Estimates, from a fitted model

For each compound: ML-estimated lattice constant c [angstroms]; ML-estimated Debye temperature Θ_D [K]
Ba3Ta2Zn0.92Cd0.08O9 (P-3m1, no. 164) | 7.3 350
Cr2.52Fe0.48Tl (P6_3/mmc, no. 194) | 5.6 280
Sn4Br3O4 (I-42m, no. 121) | 11.4 190
P4/mbm Sc2Rh5GeSi2 | 3.85 400
Zr0.2Tb0.8 (P6_3/mmc, no. 194) | 10.0 180
Ta8K3O21 (P6_3/mcm, no. 193) | 9.9 340
InCo2Ce2 (P4/mbm, no. 127) | 4.41 220
Pd2Zn5 (P6_3/mmc, no. 194) | 7.5 320